Crystal; Symmetry; Method; States at Fermi level [per eV per atom]
Ba8Tm21Np7S24I16; Pc; ML-DFT-r2SCAN; 0.232
Zn7Hg29PtSe36; Cc; ML-r2SCAN+rVV10; 0.0165
orthorhombic SrMgAuZn2; Imm2, #44; ML-DFT-r2SCAN; 0.507
tetragonal NbPdMg2; P4mm, #99; ML-DFT-r2SCAN; 0.433
hexagonal PdIn6Mn2; P-62m, #189; ML-r2SCAN+rVV10; 0.412
SrMg2Rh2; P4/mbm; ML-DFT-r2SCAN; 0.305
tetragonal Mg2TiGa; P4/mmm, #123; ML-DFT-r2SCAN; 0.280
orthorhombic TiV2Cu; Ama2, #40; ML-DFT-r2SCAN; 0.86
cubic Ti2ReTc; Fm-3m, #225; ML-DFT-r2SCAN; 0.97
cubic Ca2ScCu3Pd3Rh3; F-43m, #216; ML-DFT-r2SCAN; 0.459
rhombohedral Zr6Nb3C2N7; R-3m, #166; ML-DFT-r2SCAN; 0.321
orthorhombic Sc10Sn6Bi2Sb3; Imm2, #44; ML-DFT-r2SCAN; 0.286
hexagonal TaNi2; P6/mmm, #191; ML-r2SCAN+rVV10; 0.553
Fe9Co3Au4; Pm-3m; ML-DFT-r2SCAN; 0.554
orthorhombic KBeMnSe3; Cmcm, #63; ML-DFT-r2SCAN; 0.239
Sr3Ni2Sb4; C2/m; ML-r2SCAN+rVV10; 0.405
monoclinic Rh2Cu4In3; C2/m, #12; ML-DFT-r2SCAN; 0.356
Sc6USe8; Pmm2; ML-DFT-r2SCAN; 0.427
tetragonal Ca3Pd2Au; P4/mmm, #123; ML-DFT-r2SCAN; 0.346
tetragonal V9Fe3Ge2Mo10; I4/mmm, #139; ML-r2SCAN+rVV10; 0.566
PtIn6Au5; Immm; ML-DFT-r2SCAN; 0.339
tetragonal Nb3Ru; P4/mmm, #123; ML-DFT-r2SCAN; 0.516
orthorhombic Y4CO3; Cmmm, #65; ML-r2SCAN+rVV10; 0.239
cubic Co2TaSi; Fm-3m, #225; ML-DFT-r2SCAN; 0.334